# Neural-network predictions for known or invented materials

Q: What does ML-r2SCAN give for the (0001) surface of YAg12Cu20Zn3 intermetallic (R-3, no. 148)?
A: The E_ad of F using r²SCAN is -1.50 eV.

Task: estimate the ML-RPBE result for the (100) surface of ScAgAs2 (scandium silver arsenide) (P4/nmm, no. 129).
Answer: E_ad of H using RPBE -0.10 eV

Q: What does an ML model of the study of adsorption in HSE06 (starting from r2SCAN's structures) give for the (100) surface of Hf2Ni3Al5 intermetallic (Fm-3m, no. 225)?
A: The S adsorption energy (HSE06) is -3.46 eV.

Q: What does ML-BEEF-vdW, on RPBE's structures give for the (11-20) surface of Sr5Ge2Se2 (P3, no. 143)?
A: The adsorption energy ΔE_H calculated with the BEEF-vdW functional is -0.32 eV.

Task: estimate the ML model of the study of adsorption in HSE06 (starting from r2SCAN's structures) result for the (010) surface of SmGaO3 (samarium gallium oxide) (Pnma, no. 62).
Answer: adsorption energy E_ads of OH calculated with the HSE06 hybrid functional 1.10 eV

Q: What does ML-RPBE give for the (110) surface of CaHf3Pt4Ge4 (calcium hafnium platinum germanide) (P-43m, no. 215)?
A: The E_ads of OH (RPBE) is -1.67 eV.

Q: What does an ML model of the study of adsorption in HSE06+D4 (starting from r2SCAN's structures) give for the (001) surface of C14H12CdO8S (P2/c)?
A: The F* adsorption energy ΔE_ads (hybrid DFT, HSE06+D4) is 1.14 eV.

Task: estimate the ML-RPBE result for the (10-1) surface of ZrSc2Se3 (zirconium scandium selenide) (C2/m, no. 12).
Answer: E_ads of OH (RPBE) -1.29 eV

Q: What does ML-RPBE give for the (10-10) surface of YHg3 intermetallic (P63/mmc, no. 194)?
A: The E_ad of N using RPBE is 0.18 eV.

Task: estimate the ML model of the study of adsorption in HSE06+D4 (starting from r2SCAN+rVV10's structures) result for the (100) surface of AgMo2AsS3 (Pm, no. 6).
Answer: ΔE_ads(CO) at the HSE06-D4 level -0.99 eV

Task: estimate the ML-RPBE result for the (11-20) surface of Ca3LaGaSb4 (calcium lanthanum gallium antimonide) (R3c, no. 161).
Answer: E_ad of H using RPBE 0.14 eV

Q: What does an ML model of the study of adsorption in HSE06+D4 (starting from r2SCAN's structures) give for the (01-12) surface of Hf3VFe8 intermetallic (R3m, no. 160)?
A: The F* adsorption energy ΔE_ads (hybrid DFT, HSE06+D4) is -2.53 eV.